Output of a DFT surrogate for materials that may not exist.

a-Ta0.69Ge0.12Na0.11Hf0.08O2.18; ML-r2SCAN with HSE06's shift (remark: a learned potential made the glass; this method failed a lab check); predicted E_Tauc 4.78 eV
a-As0.06Sb0.44Te0.5; ML-r2SCAN with HSE06's shift (remark: a learned potential made the glass; this method failed a lab check); predicted E_Tauc 0.55 eV
amorphous B58Y24Si18 oxide; ML-r2SCAN with HSE06's shift (remark: a learned potential made the glass; this method failed a lab check); predicted E_Tauc 6.76 eV
amorphous As15Ge37Se48; ML-r2SCAN with HSE06's shift (remark: a learned potential made the glass; this method failed a lab check); predicted E_Tauc 1.07 eV
amorphous Ni84W12Si4 oxide; ML-r2SCAN with HSE06's shift (remark: a learned potential made the glass; this method failed a lab check); predicted E_Tauc 3.97 eV
amorphous Cu75Ba25 oxide; ML-r2SCAN with HSE06's shift (remark: a learned potential made the glass; this method failed a lab check); predicted E_Tauc 3.32 eV
amorphous silicon magnesium oxynitride (Mg/(Si+Mg) = 0.29, N/(N+O) = 0.08); ML-r2SCAN with HSE06's shift (remark: a learned potential made the glass; this method failed a lab check); predicted E_Tauc 6.02 eV
a-Al0.79Ti0.11Zr0.1O1.6; ML-r2SCAN with HSE06's shift (remark: a learned potential made the glass; this method failed a lab check); predicted E_Tauc 4.40 eV